Machine-learning estimates, not calculations

Compound, Theory, Remark, Work of separation [J/m2]
film of YGe(001) on NiSb(10-10), estimated r2SCAN+rVV10, -, 1.59
film of CoPt(100) on Ti2AlC(0001), estimated r2SCAN+rVV10, -, 5.24
film of Co2Al9(001) on PbCl2(100), estimated r2SCAN+rVV10, this method failed a lab check: work of separation, 0.79
film of V2C(110) on NbSe3(001), estimated r2SCAN+rVV10, -, 3.83
Sr(111) bonded to HfGeO4(001) (scheelite structure), estimated r2SCAN+rVV10, this method failed a lab check: a work of adhesion's change between two substrates, 2.33
film of CsF(100) on SrAs(10-10), estimated r2SCAN+rVV10, -, 0.68
film of TmTl(100) on Cu2WS4(001), estimated r2SCAN+rVV10, this method failed a lab check: work of separation, 2.12
film of WP2(111) on TiTe2(0001), estimated r2SCAN+rVV10, -, 0.61
film of Ni3B(010) on Mo2N(100), estimated r2SCAN+rVV10, -, 4.11
film of Na2S(111) on AlAs(111)A, estimated r2SCAN+rVV10, -, 0.62
film of Mg(0001) on NbP(101), estimated r2SCAN+rVV10, -, 2.1
film of Zr3O(10-11) on SrPd2(100), estimated r2SCAN+rVV10, -, 2.94
film of YbPd(111) on TiO2(101) [P42/mnm], estimated r2SCAN+rVV10, this method failed a lab check: work of separation, 1.75
film of PdHg(111) on PdCu3(100), estimated r2SCAN+rVV10, -, 2.83
film of NbAu2(10-10) on LaRh2(100), estimated r2SCAN+rVV10, -, 4.13
film of Cu6Sn5(001) on In(001), estimated r2SCAN+rVV10, -, 1.59
film of HoN(100) on BaMoO4(001), estimated r2SCAN+rVV10, -, 0.75
P6/mmm ZrB2(10-11) on Pm-3m LaZn(111), estimated r2SCAN+rVV10, -, 2.87
film of HoHg(110) on CdF2(110), estimated r2SCAN+rVV10, this method failed a lab check: work of separation, 2.74
film of HoTe(100) on NbIr(101), estimated r2SCAN+rVV10, -, 2.28
film of Ti3Al(10-10) on Li2PdO2(001), estimated r2SCAN+rVV10, this method failed a lab check: work of separation, 3.6
film of Mo3Ge(110) on LaPd3(110), estimated r2SCAN+rVV10, -, 3.76
film of MnBi(10-10) on TiO2(110) [P42/mnm], estimated r2SCAN+rVV10, this method failed a lab check: work of separation, 0.61
film of FeNi3(111) on Pb(100), estimated r2SCAN+rVV10, -, 2.08
P63/mmc Lu(10-11) on Fm-3m Rh2P(111), estimated r2SCAN+rVV10, -, 3.87
Ni(001) bonded to Mo2N(101) (anti-anatase structure), estimated r2SCAN+rVV10, "this method has passed no lab check, and failed one on pairs that react", 4.05
P4/nmm LiOH(001) on R-3m RbHoS2(11-20), estimated r2SCAN+rVV10, -, 0.38
film of YGa2(11-20) on IrSi(011), estimated r2SCAN+rVV10, -, 2.61
CuAu(101) bonded to BN(110) (zinc blende structure), estimated r2SCAN+rVV10, this method failed its lab check, 1.01
film of TiN(100) on NbRuSb(110), estimated r2SCAN+rVV10, this method failed a lab check: work of separation, 1.74
film of LaSb(100) on Au(100), estimated r2SCAN+rVV10, -, 1.79
film of NbRu(101) on ZrAl3(001), estimated r2SCAN+rVV10, -, 3.97